Neural-network predictions for real and hypothetical materials.

When bilayer AlWTe<sub>3</sub> is calculated with ML-r2SCAN+rVV10 (remark: this method failed a lab check), the ideal work of separation is 0.296 J/m^2.
We ran ML-r2SCAN+rVV10 on bilayer GeS (remark: this method failed a lab check) and found that its ideal work of separation is 0.461 J/m^2.
When bilayer VRuTe4 is calculated with ML-r2SCAN+rVV10 (remark: this method failed a lab check), the ideal work of separation is 0.383 J/m^2.
When bilayer SiTe<sub>2</sub> is calculated with ML-r2SCAN+rVV10 (remark: this method failed a lab check), the ideal work of separation is 0.296 J/m^2.
When bilayer AgCSO<sub>3</sub>F<sub>3</sub> is calculated with ML-r2SCAN+rVV10 (remark: this method failed a lab check), the ideal work of separation is 0.147 J/m^2.
When bilayer MgCl<sub>2</sub> is calculated with ML-r2SCAN+rVV10 (remark: this method failed a lab check), the ideal work of separation is 0.168 J/m^2.
When bilayer SbS<sub>2</sub> is calculated with ML-r2SCAN+rVV10 (remark: this method failed a lab check), the ideal work of separation is 0.318 J/m^2.
When bilayer Al2Ge2O5(OH)4 (group 1) is calculated with ML-r2SCAN+rVV10 (remark: this method failed a lab check), the ideal work of separation is 0.402 J/m^2.
We ran ML-r2SCAN+rVV10 on bilayer CuGaSO<sub>3</sub>F<sub>3</sub> (remark: this method failed a lab check) and found that its ideal work of separation is 0.344 J/m^2.
When bilayer La<sub>2</sub>PI<sub>2</sub> is calculated with ML-r2SCAN+rVV10 (remark: this method failed a lab check), the ideal work of separation is 0.207 J/m^2.
When bilayer AuGaS3 is calculated with ML-r2SCAN+rVV10 (remark: this method failed a lab check), the ideal work of separation is 0.268 J/m^2.
We ran ML-r2SCAN+rVV10 on bilayer PbAs (remark: this method failed a lab check) and found that its ideal work of separation is 0.387 J/m^2.